Estimated by a model fitted to DFT

Calculations on the C-Be pair (C_{Si}–Be_{i}) in low quartz (silicon(IV) oxide) with surrogate DFT-HSE06 (remark: shallow levels aren't counted) yield a charge-state transition level (2+/0) under the CBM of 3.48 eV.
Calculations on the Ni-F pair (Ni_{Si}–F_{i}) in c-elemental silicon with ML-DFT-HSE06 (remark: shallow levels aren't counted) yield a charge-state transition level (0/−) under the CBM of 0.19 eV.
Calculations on the La-Cl pair (La_{C}–Cl_{i}) in cubic diamond (carbon) with ML-DFT-HSE06 (remark: shallow levels aren't counted) yield a charge-state transition level (+/0) under the CBM of 3.45 eV.
Calculations on the Hf-vacancy pair (Hf_{Zn}–V_{S}) in zinc-blende ZnS (space group F-43m) with ML-estimated DFT-HSE06 (remark: shallow levels aren't counted) yield a charge-state transition level (+/0) under the CBM of 1.33 eV.
Calculations on La on Hf's site next to Sb on Hf's site in HfZrO4 (space group Pc) (an ordered alloy) with ML-predicted DFT-HSE06 (remark: shallow levels aren't counted) yield a charge-state transition level (0/2−) under the CBM of 1.51 eV.
Calculations on a pair made of a Ni interstitial defect and a vanadium interstitial defect in rutile tin(IV) oxide (space group P4_2/mnm) with ML-predicted DFT-HSE06 (remark: shallow levels aren't counted) yield a charge-state transition level (+/0) under the CBM of 0.25 eV.
Calculations on the Ga-Li pair (Ga_{O}–Li_{i}) in α-beryllium monoxide with ML-DFT-HSE06 (remark: shallow levels aren't counted) yield a charge-state transition level (2+/+) under the CBM of 6.76 eV.
With surrogate DFT-HSE06, we obtain for Be on Al's site next to Y on Al's site in alpha-Al2O3 (space group R-3c) (remark: shallow levels aren't counted) a charge-state transition level (+/0) under the CBM of 7.1 eV.
Calculations on the Si-F pair (Si_{Hf}–F_{i}) in hafnium(IV) silicate (HfSiO4) (space group I4_1/amd) with surrogate DFT-HSE06 (remark: shallow levels aren't counted) yield a charge-state transition level (0/−) under the CBM of 5.3 eV.
With ML-estimated DFT-HSE06, we obtain for the K-Zn pair (K_{Ga}–Zn_{In}) in indium gallium zinc oxide (InGaZnO4) (space group P2/m) (an ordered alloy) (remark: shallow levels aren't counted) a charge-state transition level (−/2−) under the CBM of 1.5 eV.
Calculations on a vacancy of O next to interstitial Cl in rutile GeO2 (space group P42/mnm) with ML-predicted DFT-HSE06 (remark: shallow levels aren't counted) yield a charge-state transition level (3+/+) under the CBM of 2.07 eV.
Calculations on the As-Co pair (As_{Si}–Co_{i}) in 4H-carborundum with ML-estimated DFT-HSE06 (remark: shallow levels aren't counted) yield a charge-state transition level (2+/+) under the CBM of 1.28 eV.
With surrogate DFT-HSE06, we obtain for P on N's site next to interstitial Mn in wurtzite GaN (space group P63mc) (remark: shallow levels aren't counted) a charge-state transition level (2+/+) under the CBM of 1.6 eV.
With estimated DFT-HSE06, we obtain for the Y-vacancy pair (Y_{B}–V_{N}) in boron nitride (BN) (space group F-43m) (remark: shallow levels aren't counted) a charge-state transition level (2+/+) under the CBM of 4.71 eV.
With ML-predicted DFT-HSE06, we obtain for the As-vacancy pair (As_{Ga}–V_{Ga}) in zinc-blende gallium monophosphide (remark: shallow levels aren't counted) a charge-state transition level (+/0) under the CBM of 2.01 eV.
Calculations on the C-Se pair (C_{Ga}–Se_{As}) in cubic gallium monoarsenide with surrogate DFT-HSE06 (remark: shallow levels aren't counted) yield a charge-state transition level (2+/0) under the CBM of 0.78 eV.
Calculations on the Mo-Fe pair (Mo_{Zr}–Fe_{i}) in zircon (ZrSiO4) with ML-DFT-HSE06 (remark: shallow levels aren't counted) yield a charge-state transition level (5+/4+) under the CBM of 5.77 eV.
With ML-estimated DFT-HSE06, we obtain for the Cu-O pair (Cu_{i}–O_{i}) in β-gallium sesquioxide (space group C2/m) (remark: shallow levels aren't counted) a charge-state transition level (0/−) under the CBM of 1.35 eV.
Calculations on the Cu-F pair (Cu_{i}–F_{i}) in zinc-blende aluminium arsenide (space group F-43m) with surrogate DFT-HSE06 (remark: shallow levels aren't counted) yield a charge-state transition level (2+/0) under the CBM of 1.92 eV.
With ML-estimated DFT-HSE06, we obtain for Mo on In's site next to Nb on In's site in bixbyite In2O3 (space group Ia-3) (remark: shallow levels aren't counted) a charge-state transition level (5+/4+) under the CBM of 1.48 eV.
With ML-predicted DFT-HSE06, we obtain for interstitial Co next to interstitial N in HfO2 (space group Pca21) (remark: shallow levels aren't counted) a charge-state transition level (2−/4−) under the CBM of 0.12 eV.
With surrogate DFT-HSE06, we obtain for Cl on S's site next to Na on Mo's site in 2H-MoS2 (space group P63/mmc) (remark: shallow levels aren't counted) a charge-state transition level (0/−) under the CBM of 1.11 eV.
Calculations on the O-Y pair (O_{N}–Y_{Al}) in wurtzite aluminium nitride with ML-DFT-HSE06 (remark: shallow levels aren't counted) yield a charge-state transition level (+/0) under the CBM of 0.67 eV.